These calculated values have been blurred a little, so none is exact.

Approximate HSE06 transition level above valence band (-1/-3) for the Sc–Sn complex (Sc_Hf–Sn_Hf) in m-HfO2: about 4.35 eV.
Next is Mn replacing Ga (Mn_Ga) in wurtzite GaN, where approximate HSE06 puts the transition level above valence band (0/-1) at 1.03 eV.
Going by approximate r²SCAN, the transition level above valence band (+2/+1) for a vacancy of Zn next to interstitial H in InGaZnO4 (P2/m, an ordered alloy) (remark: the host may rearrange around v_Zn–H_i(+2); a lower state of v_Zn–H_i(+2) may be missing; the host may rearrange around v_Zn–H_i(+1)) should be about 0.1 eV.
Approximate PBE0 | the H–H complex (H_i–H_i) in β-Si3N4 | transition level above valence band (+2/0) | about 1.45 eV
